None of the values below was calculated or measured; each is a machine-learned estimate of what the named method would yield. Some random noise has been added.

The ML-predicted HSE06 prediction for the pair binding energy (neutral charge states, negative if unbound) of one Al atom in place of a host Ge atom adjacent to N on a host lattice site in Ge (Fd-3m) is about 2.0 eV.
Our ML-predicted HSE06 estimate of the binding energy for Bi at a site normally held by Si immediately neighbouring Se substituting for C in 4H-SiC (remark: all defects neutral) is about -0.1 eV.
With ML-predicted HSE06, the defect-pair binding energy for an interstitial Hf atom immediately neighbouring the Hf interstitial in 4H-SiC (remark: all defects neutral) is 2.63 eV.
We report the ML-predicted HSE06 binding energy (drop in energy from two distant neutral defects to one neutral pair) for the nearest-neighbour pair of an interstitial Cu atom and substitutional Mo in Si as about 1.57 eV.
With ML-predicted r2SCAN+rVV10, the relaxed work of separation (cost per unit area of detaching the film, with the impurity on the more favourable face) for the Rh(001)/AlF3(10-10) (rhombohedral trifluoride structure) stack with 12.5 Cl atoms per square nanometre between the layers (remark: this method failed a lab check: a work of adhesion's change between two substrates) is 0.3 J/m2.
If ML-predicted HSE06 is used for the defect in Ge (Fd-3m) made by adding an interstitial W atom to a complex of one vacancy and three Mg on adjoining lattice sites, the resulting interstitial detachment energy (cost of moving the added interstitial far from the cluster, all species neutral) is 2.0 eV.
The ML-predicted r2SCAN prediction for the best-site segregation energy of a single Mn interstitial at the boundary between SiGe(110) and a film of TiSi2 (remark: an idealized interface) is about -1.8 eV.
